Machine-learning estimates, not calculations

Crystal; Space group; Case; Functional; Remark; Result
4H-SiC; P63mc; B on C's site next to Ru on Si's site; ML-predicted HSE06 hybrid DFT; shallow levels aren't counted; (−1/−2) CTL below the CBM 0.08 eV
HfO2; P21/c; Fe migration by the vacancy mechanism, monoclinic, on Hf's site, paired with a vacancy of Hf, charge -3; ML-estimated r2SCAN meta-GGA; -; migration barrier 2.88 eV